Estimated by a model fitted to DFT

[estimated r2SCAN+rVV10] Sr2SnS4 (010) with an Ag (110) overlayer (remark: this method failed a lab check: work of separation): W_sep = 0.76 J/m2
[estimated r2SCAN+rVV10] Nb (110) with a Cr (111) overlayer: W_sep = 3.63 J/m2
[estimated r2SCAN+rVV10] RbLuO2 (10-14) with an Y6WO12 (11-20) overlayer: W_sep = 1.1 J/m2
[estimated r2SCAN+rVV10] Fm-3m TiC(100) on Fm-3m Rb2PbCl6(100) (remark: this method failed a lab check: work of separation): W_sep = 0.25 J/m2
[estimated r2SCAN+rVV10] NiSi (001) with a Mn2Au (001) overlayer: W_sep = 3.62 J/m2
[estimated r2SCAN+rVV10] CdAs2O6 (10-12) with an IrF3 (10-14) overlayer: W_sep = 1.61 J/m2
[estimated r2SCAN+rVV10] InTaO4 (110) with a Ti5Si3 (10-10) overlayer (remark: this method failed a lab check: work of separation): W_sep = 3.3 J/m2
[estimated r2SCAN+rVV10] monoclinic HfZrO4 (001) [ferroelectric hafnia (100)] with a TiAl (101) overlayer (remark: this method failed a lab check: work of separation): W_sep = 2.16 J/m2